Surrogate-model predictions for real and hypothetical materials.

- MgRbTbTe3 (space group Cmcm), magnesium vacancy defect (Vac_{Mg}), in the growth that favours it most: ML-r2SCAN+rVV10 with HSE06 band edges (remark: further charges may be stable) formation energy with Fermi level in mid gap 0.55 eV